Machine-learning estimates

We ran ML-r²SCAN+rVV10 on monoclinic K₂ZnZrSe₄ (C2/m) and found that its effective mass of electrons is 0.61 m_0.
We ran ML-r²SCAN+rVV10 on amorphous Sn48In28W14Mo10 oxide (remark: a learned potential made the glass) and found that its E is 98 GPa.
When a ScIr contact on F-terminated diamond(110) is calculated with ML-r²SCAN with HSE06 band edges (remark: this method failed a lab check), the φ_Bn is 1.17 eV.
We ran ML-r2SCAN on trigonal Y₆ZnSn₂S₁₄ (P3) and found that its effective hole mass is 2.07 m_0.
We ran ML-HSE06 with spin–orbit coupling on the InAsP (P content 68.75%)/In₀.₂₅Ga₀.₇₅As₀.₉₃₇₅P₀.₀₆₂₅ interface, coherently strained to (001)-oriented InP (remark: this method failed a lab check) and found that its conduction band offset ΔE_c (positive if lower in InAs₀.₃₁₂₅P₀.₆₈₇₅) is -0.07 eV.
We ran ML-r²SCAN+rVV10 with HSE06 band edges on a NaMgF₃(010)/MoSe₂(0001) stack and found that its valence band offset ΔE_v (positive if lower in MoSe₂) is -4.26 eV.
We ran ML-r2SCAN on Ba2Pt3AlGe4 (P-4m2) and found that its intraband plasma frequency is 4.36 eV.
We ran an ML model of a dielectric-dependent hybrid with spin–orbit coupling on the Sr₀.₅Ca₀.₅ZrO₃/BaTiO₃ interface, coherently strained to (001)-oriented LaYO₃ (remark: this method failed a lab check) and found that its valence band offset ΔE_v (positive if lower in BaTiO₃) is -0.89 eV.
When Se on Ge's site in GeSe2 (P21/c) is calculated with ML-r²SCAN+rVV10 with HSE06 band edges (remark: further charges may be stable), the transition level ε(+/0) measured from the VBM is 0.64 eV.
We ran ML-r2SCAN on rhombohedral AgAuZn₃ (R3m) and found that its direction-averaged coefficient of linear thermal expansion (CLTE) at room temperature is 21.0 ×10⁻⁶ K⁻¹.
We ran ML-r²SCAN+rVV10 on amorphous Hf69N31 at 2.608 g/cm³ (remark: a learned potential made the glass) and found that its E is 186 GPa.
We ran ML-r2SCAN on a dilute Rh solute in Mo (Im-3m) and found that its heat of solution with respect to the pure elemental solute is 0.60 eV.
We ran ML-r²SCAN+rVV10 on triclinic Zn₂InAgSe₂S₂(01-1) surface (P1) (from the bulk band edges) and found that its ionization potential is 5.92 eV.
We ran ML-r2SCAN on orthorhombic Co₂Cu₉B₃Te₂S₁₆ (Pmm2) and found that its formation energy per atom is -0.32 eV atom⁻¹.
We ran ML-r²SCAN+rVV10 on Cs₂TeBr₆(100) on Zr₃Te(100) (remark: this method failed a lab check) and found that its work of separation is 1.18 J/m².
When tetragonal ScAsO₄ (scandium orthoarsenate) (I4₁/a) is calculated with ML-HSE06, the static ε_r is 15.4.